Output of a DFT surrogate for real and hypothetical materials.

Q: What does ML-HSE06 give for ScY$_7$CsFr$_7$Po$_{16}$ (space group Amm2)?
A: The predicted energy gap is 1.50 eV.

Q: What does ML-HSE06 give for Y$_2$Sc$_2$Sn$_3$O$_{12}$ (yttrium scandium tin oxide) (space group Cm)?
A: The predicted energy gap is 4.69 eV.

Task: estimate the ML-HSE06 result for AgNiS$_3$ (silver nickel sulfide) (space group C2/m).
Answer: predicted energy gap 0.09 eV

Task: estimate the ML-HSE06 result for Mg3Cd3H4O4F8 (space group Pm).
Answer: predicted energy gap 4.44 eV

Task: estimate the ML-HSE06 result for Zn5OSe4 (space group I-4m2).
Answer: predicted energy gap 1.78 eV

Task: estimate the ML-HSE06 result for Fe$_3$AsO$_6$ (space group Cm).
Answer: predicted energy gap 2.79 eV

Task: estimate the ML-DD-RSH-CAM with spin-orbit coupling result for tetragonal UBr4F (space group I4/m).
Answer: predicted energy gap 3.99 eV

Q: What does ML-HSE06 give for Bi$_3$SeS$_3$ (space group P2$_1$/m)?
A: The predicted energy gap is 0.00 eV.

Q: What does ML-HSE06 give for Y3GaCu2RhC10 (space group Pbam)?
A: The predicted energy gap is 0.00 eV.

Task: estimate the ML-G0W0 with spin-orbit coupling result for BiIn$_{17}$W$_3$O$_{36}$ (bismuth indium tungsten oxide) (space group P1).
Answer: predicted energy gap 2.80 eV

Task: estimate the ML-HSE06 result for GeNiPt$_4$ (space group Cmmm).
Answer: predicted energy gap 0.00 eV

Q: What does ML-HSE06 give for Nb$_9$CrO$_{25}$ (niobium chromium oxide) (space group I$\bar{4}$2m)?
A: The predicted energy gap is 1.44 eV.

Q: What does ML-HSE06 give for C$_{15}$H$_{14}$N$_2$O (space group P$\bar{1}$)?
A: The predicted energy gap is 3.53 eV.

Task: estimate the ML-HSE06 result for SrMnS$_2$ (strontium manganese sulfide) (space group P2$_1$/m).
Answer: predicted energy gap 2.96 eV

Task: estimate the ML-HSE06 result for Bi$_3$Y$_2$B$_3$O$_{12}$ (space group P$\bar{1}$).
Answer: predicted energy gap 4.45 eV

Q: What does ML-HSE06 give for La$_3$CoGaS$_7$ (lanthanum cobalt gallium sulfide) (space group P6$_3$)?
A: The predicted energy gap is 2.45 eV.